| Formula | Symmetry | System | Theory | Result |
|---|---|---|---|---|
| (0001)-oriented Au12 Ca2 Ru5 surface | R-3m, no. 166 | - | ML-RPBE | H adsorption energy (RPBE) 0.03 eV |
| (13-41)-oriented B4 Sc3 surface | R3m, no. 160 | - | ML-r2SCAN | E_ads(H) from r2SCAN -1.30 eV |
| (010)-oriented Ge1 O1 S1 Y3 surface | P2₁/m, no. 11 | - | ML-RPBE | ΔE_ads(CO) at the RPBE level -1.35 eV |
| (110)-oriented Ag2 Cu1 surface | I4/mcm, no. 140 | - | an ML model of the study of adsorption in HSE06+D4 (starting from r2SCAN's structures) | HSE06-D4 adsorption energy of CO -0.73 eV |
| (10-10)-oriented Co4 Fe1 Ni3 surface | P-6m2, no. 187 | - | ML-RPBE | N adsorption energy (RPBE) -0.16 eV |
| (0001)-oriented Cu24 Pt6 Rh9 Ti7 Zr6 surface | P-3m1, no. 164 | - | ML-RPBE | N adsorption energy (RPBE) 0.65 eV |
| Pd3GaSb | P-6m2 | (0001) surface | ML-RPBE | ΔE_ads(COOH) at the RPBE level -0.17 eV |
| (001)-oriented C8 Ge2 Ti1 Zr8 surface | P-42m, no. 111 | - | ML-r2SCAN | HCOO adsorption energy using the regularized-restored SCAN (r²SCAN) functional -1.96 eV |
| Mg2Ti3Pt23 | P4mm | (117) surface | ML-r2SCAN | E_ads(H) from r2SCAN -0.75 eV |
| (011)-oriented Cd1 Ge6 Rh12 Ti2 Yb3 surface | Pmc2₁, no. 26 | - | ML-RPBE | O adsorption energy (RPBE) -0.68 eV |
| (010)-oriented C1 Ga4 N3 Ta12 surface | Cmcm, no. 63 | - | ML-r2SCAN | E_ads(H) from r2SCAN -0.93 eV |
| (100)-oriented As4 Rh4 V3 surface | Pm, no. 6 | - | ML-r2SCAN | E_ads(H) from r2SCAN -0.43 eV |
| (001)-oriented Ag14 Au1 Hg2 Pt2 surface | Amm2, no. 38 | - | ML-RPBE | ΔE_ads(CO) at the RPBE level -0.40 eV |
| (0001)-oriented Bi4 S7 Si1 surface | P-3m1, no. 164 | - | ML-RPBE | S adsorption energy (RPBE) 0.83 eV |
| (0001)-oriented Ag5 S2 Se2 surface | R-3m, no. 166 | - | an ML model of the study of adsorption in HSE06 (starting from r2SCAN's structures) | H adsorption energy (HSE06) -0.10 eV |
| (111)-oriented B2 Ca1 Rh2 surface | Fddd, no. 70 | - | ML-RPBE | H adsorption energy (RPBE) -0.64 eV |